Estimates from a network trained on simulations (not calculations).

## Ba3GaS4Cl (space group Pnma), (001) surface
ML-r²SCAN+rVV10 results
γ_surf: 0.56 J m-2

## Gd2 O5 Zr1 (space group #2)
ML-r²SCAN results
orientation-averaged linear expansion coefficient α(300 K): 7.3 ppm/K

## As4 In1 La1 Mg3 (space group #156)
ML-r²SCAN+rVV10 results
electron effective mass m*: 0.31 m_0

## spinel Mg2SiO4, Br_O center, in the growth limit that most favours this defect
ML-r²SCAN with HSE06 band edges results
remark: further charges may be stable
energy of defect formation with the Fermi level at the gap centre: 4.10 eV

## Ga0.8Nb0.2O1.7/4H-SiC gate stack
ML-r²SCAN with hybrid band edges results
remark: a learned potential made the glass; this method failed a lab check
CBO (Ga0.8Nb0.2O1.7 relative to 4H-SiC): -0.25 eV

## I-42d AgInSe2(103) deposited on R-3c Al2O3(0001)
ML-r²SCAN+rVV10 with HSE06 band edges results
barrier height for holes going from AgInSe2 to Al2O3: 2.24 eV

## glassy LaSiYOxNy (La:Si:Y = 56:36:8, O:N = 77:23)
ML-r²SCAN results
remark: a learned potential made the glass
E_form: -2.97 eV atom⁻¹

## ZnCaTe2 (space group Pmn21), (010) surface, from the bulk band edges
ML-HSE results
IP: 5.36 eV

## (20-21)-oriented Ba3 O9 Sc2 Y1 surface (space group #194)
ML-r²SCAN results
work function φ: 4.95 eV

## glassy Mg0.43Sr0.32Si0.25O1.25
ML-r²SCAN results
remark: a learned potential made the glass
E_form: -3.04 eV atom⁻¹

## Ge5 Hf6 Mg2 Ni6 (space group #123)
ML-r²SCAN results
incompressibility: 139 GPa

## Lu4MgNb2O9 (space group Pca21)
ML-r²SCAN+rVV10 results
electron effective mass m*: 1.66 m_0